Output of a DFT surrogate for possibly hypothetical materials (not simulated directly)

ML-DFT (r2SCAN) run on Cr4Pd5Rh in C2/m finished: maximum plasma frequency = 3.4 eV
ML-DFT (r2SCAN) run on Ga5As3S3 in Pmm2 finished: maximum longitudinal piezoelectric strain coefficient = 3 pC/N
ML-DFT (r2SCAN) run on PbGa4O7 in C2/c finished: elastic constant C44 = 38 GPa
ML-DFT (r2SCAN) run on Mn2Ag4Sn15 in I-4m2 finished: ε2 at 633 nm = 27
ML-r2SCAN shifted to the HSE06 gap run on RaMnS3 in P63/mmc finished: absorption coefficient at 589 nm from direct transitions = 17 per μm
ML-r2SCAN+rVV10 run on SrNb2O6(010) on Te2SO7(110) finished: smallest cross-interface atomic separation = 2.0 Å
ML-DFT (r2SCAN) run on MnPd6Cu in Fm-3m finished: modulus of the electron spin polarization P(EF) = 2 %
ML-r2SCAN+rVV10 run on Ni3N(0001) on Na(110) finished: contact potential difference Φ(Ni3N) − Φ(Na) = 2.5 eV
ML-r2SCAN+U run on Mg3CrO6 in P1 finished: elastic constant C13 = 68 GPa
ML-DFT (r2SCAN) run on ScBe5C6 in C2/m finished: minimum unscreened plasma energy over polarizations = 3.2 eV
ML-DFT (r2SCAN) run on Fe4GeRu2Rh3 in Amm2 finished: imaginary dielectric function ε2 (interband only) at 1.5 eV = 39
ML-DFT (r2SCAN) run on Be2Ge2Sb3P in P21, temp. 300 K finished: 90% thermal conductivity accumulation frequency = 93 1/cm